* strontium magnesium germanide SrMgGe [P4/nmm]: ML-r2SCAN, quasi-harmonic to first order direction-averaged linear expansion coefficient α_L(300 K) computed with the r2SCAN functional 16 ×10⁻⁶ K⁻¹
* nickel manganese sulfide NiMn₃S₄ [P4₂/m]: ML-r2SCAN shear modulus 16 GPa